A fitted model's guesses for possibly hypothetical materials (not simulated directly).

ML-r2SCAN+U run on orthorhombic FeInTiO5 (space group Cmc2_1) finished: frequency of the uppermost LO branch as q → 0 = 824 cm^-1
ML-r2SCAN meta-GGA run on tetragonal SrMgAg5 (space group I-4m2) finished: 450 nm reflectance = 68.5 %
ML-r2SCAN meta-GGA run on cubic Ti4AuGa12 (space group Im-3m) finished: second-order elastic constant C44 = 46.2 GPa
ML-r2SCAN meta-GGA run on Mg2Ti3Tc3Ir2W2 (space group R-3) finished: volumetric mass density = 11.4 g cm⁻³
ML-r2SCAN meta-GGA run on orthorhombic Ba3SrAl12B4 (space group Amm2) finished: rms electron group velocity at EF = 4.71 ×10⁵ m/s
ML-r2SCAN shifted to the HSE06 gap run on trigonal LaMoIrO6 (space group P-31c) finished: index of refraction at 589 nm for light polarized perpendicular to the c-axis = 2.66
ML-r2SCAN meta-GGA run on monoclinic Na5Zr5IrAu3 (space group C2/m) finished: L* = 76.2
ML-r2SCAN meta-GGA run on Ag16FeBi7O32 (space group P1) finished: maximum on-site magnetic moment = 3.75 μ_B
ML-r2SCAN meta-GGA run on monoclinic Nd2Mg2SiO7 (space group C2/m), for T = 300 K finished: lattice thermal conductivity along the c axis = 3.00 W m⁻¹ K⁻¹
ML-HSE06 + SOC run on InGaSb (In content 18.75%)/InGaSb (In content 6.25%) heterojunction, pseudomorphic on InP(110) finished: predicted band gap Eg of In0.0625Ga0.9375Sb = 0.494 eV
ML-r2SCAN meta-GGA run on rhombohedral Nb4SbS (space group R3) finished: magnetic moment per atom = 0.000 μ_B/atom
ML-r2SCAN meta-GGA run on orthorhombic NaCoGa3Sn (space group Cmcm) finished: DOS at EF = 0.312 per eV per atom
ML-r2SCAN meta-GGA run on Bi23Co77 glass (remark: a learned potential made the glass) finished: mean coordination number (MCN) = 10.9
ML-r2SCAN shifted to the HSE06 gap run on BaCaO2 (space group Pnma) finished: predicted offset of the absorption onset above the band gap = 0.404 eV
ML-r2SCAN meta-GGA run on BaY7Co16Ge4P12 (space group C2/m) finished: imaginary dielectric function ε2 (interband only) at 1.25 eV = 23.3
ML-r2SCAN meta-GGA run on monoclinic ScGa3N4 (space group Cm) finished: DOS effective mass md* of the conduction band = 0.246 m0
ML-HSE06 + SOC run on In0.8125Al0.1875As0.1875P0.8125/Al0.5Ga0.5As0.25P0.75 heterojunction, pseudomorphic on InP(001) finished: predicted band gap Eg of Al0.5Ga0.5As0.25P0.75 = 1.20 eV
ML-r2SCAN meta-GGA run on hexagonal VMn4Co14 (space group P-6m2) finished: imaginary dielectric function ε2 (interband only) at 1.25 eV = 41.0
ML-r2SCAN+rVV10 run on orthorhombic LaAgTeSe (space group Cmm2) finished: frequency of the uppermost LO branch as q → 0 = 193 cm^-1
ML-r2SCAN+U run on La3WO7 (space group P212121), at 300 K finished: lattice heat diffusivity = 0.91 mm²/s
ML-r2SCAN+rVV10 run on triclinic C22H14N4O4 (space group P-1) finished: DOS effective mass md* of the conduction band = 6.0 m0
ML-r2SCAN+U run on triclinic Nd2Co(SO4)2(TeO3)2 (space group P-1), for T = 300 K finished: median vg of heat-carrying phonons = 2.12 km/s
ML-r2SCAN meta-GGA run on cubic Zr3GaN (space group Pm-3m) finished: unscreened Drude plasma frequency ħω_p = 3.36 eV
ML-r2SCAN meta-GGA run on monoclinic V4Pd2C3 (space group C2/m) finished: atomic volume = 11.2 Å³/atom
ML-r2SCAN meta-GGA run on tetragonal Ti4MoIr5 (space group P4/mmm) finished: L* = 81.1
ML-r2SCAN meta-GGA run on tetragonal Sr2Pt3GaGe4 (space group P-4m2) finished: worst-axis ρ0λ = 31.6 ×10⁻¹⁶ Ω m²
ML-r2SCAN meta-GGA run on Ca2Rh2Zn15 (space group C2/m) finished: luminous transmittance of a 10 nm thick film = 24.7 %
ML-r2SCAN meta-GGA run on tetragonal MgPd5Se (space group P4/mmm) finished: E_coh = 3.98 eV per atom
ML-r2SCAN meta-GGA run on rhombohedral BaMg2V2O8 (space group R-3) finished: energy separation between the two highest valence bands = 0.007 eV
ML-r2SCAN meta-GGA run on tetragonal Sc5YGe4 (space group I4/mcm) finished: DOS at EF = 0.63 per eV per atom
ML-r2SCAN meta-GGA run on orthorhombic Mg8Zr10Sn3 (space group Pmna) finished: imaginary relative permittivity (2nk) at 633 nm = 21.3
ML-r2SCAN shifted to the HSE06 gap run on tetragonal LiBi2O4I (space group P4/mmm) finished: long-wavelength limit of the optical refractive index n∞ = 2.45